two-layer CaHCl slab / ML-r2SCAN+rVV10 (remark: this method failed a lab check) / work of separation: 0.363 J/m²
tetragonal Cr$_{5}$B$_{3}$(112) on a monoclinic ScNbO$_{4}$(010) substrate, fit 2 / ML-r2SCAN+rVV10 (remark: this method failed a lab check) / work of separation: 2.19 J/m²
tetragonal LaRh$_{2}$Si$_{2}$ in I4/mmm, tetragonal / ML-r2SCAN / bulk modulus: 133 GPa
a-Hf$_{0.41}$Si$_{0.37}$Ti$_{0.22}$O$_{x}$N$_{y}$ (N/(N+O) = 0.24) / an ML model of a learned potential / density: 4.70 g/cm³
trigonal SiS$_{2}$ in P$\bar{3}$m1, trigonal, (11$\bar{2}$0) surface plane, from the bulk band edges / ML-HSE06 / ionization energy: 7.27 eV
TmWS4I in P-1 / ML-r2SCAN / static dielectric constant: 8.9
V7Cr7CoSi9Sn2Ir7 in Pmmn / ML-r2SCAN / plasma frequency: 1.84 eV
interface between HfNi$_{2}$Ga and Si(111), with Zn segregation / ML-r2SCAN / interface energy: 0.16 J/m²